## CoCu3Ga6 [P3m1]
ML-DFT-r2SCAN results
sunlight absorbed by an opaque piece: 38.5 %

## YMo4N5 [P2/c]
ML-DFT-r2SCAN results
sunlight absorbed by an opaque piece: 49.0 %

## Tm5Sb3 [Pnma]
ML-r2SCAN+rVV10 results
sunlight absorbed by an opaque piece: 53.4 %

## Y2Sc2CoNi3 [Pmm2]
ML-DFT-r2SCAN results
sunlight absorbed by an opaque piece: 41.1 %

## Sc4CoRh2In [R-3m]
ML-DFT-r2SCAN results
sunlight absorbed by an opaque piece: 46.4 %

## LaCo2Mg [P6_3/mmc]
ML-DFT-r2SCAN results
sunlight absorbed by an opaque piece: 42.6 %

## GdCo3Ge2 [P-6m2]
ML-DFT-r2SCAN results
sunlight absorbed by an opaque piece: 44.7 %

## La3Rh8Bi [P-6]
ML-DFT-r2SCAN results
sunlight absorbed by an opaque piece: 37.8 %